A machine-learned model estimated all of the following values to approximate the stated functional; they are not calculations or measurements. Some random noise has been added.

The ML-predicted r²SCAN value of the solute segregation energy (energy with the dopant at its preferred interface site less that with it in the semiconductor) for an extra B atom between lattice sites at the boundary between Ge(100) and a film of Ni3Ge (Cu3Au type) (remark: an idealized interface) is about -3.4 eV.
The ML-predicted r²SCAN dopant segregation energy (positive if the dopant prefers the semiconductor interior to every interface site) for substitutional Ge on the Si site at the plane of contact between LaSn3 and Si(110) (remark: an idealized interface) is -0.3 eV.
The short answer is that the ML-predicted r²SCAN interfacial segregation energy (energy at the preferred interface site, taking the semiconductor interior as zero) for an interstitial Zn atom sitting between the amorphous Ti0.8Si0.2O2 film and the SiGe(100) surface (remark: an idealized interface; a learned potential made the glass) is about -2.3 eV.
We consider the TaMoN/Si(100) heterointerface hosting substitutional Te (remark: an idealized interface), for which the ML-predicted r²SCAN energy of segregation (dopant at the optimal interface site minus dopant in the semiconductor) is -1.9 eV.
We consider substitutional Ge on the Si site at the interface between ZrGe and Si(111) (remark: an idealized interface), for which the ML-predicted r²SCAN minimum segregation energy (interface minus semiconductor interior, at the most favourable site) is 0.0 eV.
The table lists the ML-predicted r²SCAN interface segregation energy for Zn at an interstitial site at the interface that SiGe(100) forms with CaSi (remark: an idealized interface) as -0.9 eV.
ML-predicted r²SCAN | the P-on-Ge substitution in the interfacial region of ZrGe/Ge(110) (remark: an idealized interface) | segregation energy (minimum dopant energy over interface sites minus its energy within the semiconductor) | -1.71 eV
Method: ML-predicted r²SCAN; property: best-site segregation energy (interface minus semiconductor interior); structure: the amorphous La0.9Ga0.1O1.5/SiGe(100) interface with one N atom in an interstitial position (remark: an idealized interface; a learned potential made the glass); value: about -1.8 eV.
